Learned estimates of DFT results for real and hypothetical materials (not first-principles results):

- Cs4Ba8I5F15 in Immm: ML-r2SCAN+rVV10 m*_DOS (electrons) 0.66 m₀
- Y14Sc14Al7Fe13Sn24 in Fmmm: ML-r²SCAN minimum Drude plasma frequency over polarization directions 1.32 eV
- V3TaIn2C2 in P3m1: ML-r²SCAN current spin polarization -3 %
- Ca3Pd7As4 in C2/m: ML-r²SCAN spin-orbit-corrected cohesive energy E_coh 4.12 eV atom⁻¹
- Li8PdO6 in R-3: ML-r²SCAN ZPVE 79 meV per atom
- Cs2Ca2MnSiO7 in P6_3/mcm: ML-r2SCAN+U estimated band gap volume deformation potential -3.21 eV
- YRh4Fe6 in I-42m: ML-r²SCAN interband contribution to ε2 at 1.25 eV 32.8
- SrCaSc4 in Cmcm: ML-r²SCAN bulk modulus 31 GPa
- LiScGe2O6 in P2_1/c: ML-r²SCAN hole effective mass along the c axis 4.0 m₀
- HgZn3O4 in Pmn2_1, Hg-site Na (Na_{Hg}): ML-r2SCAN, against HSE06's band edges depth of the deepest CTL from the closest band edge 0.243 eV
- SrPdF6 in R-3: ML-r2SCAN+U estimated minimum direct band gap 3.02 eV
- AgCaNi2F8 in C2/m: ML-r2SCAN+U ZPVE 47.3 meV per atom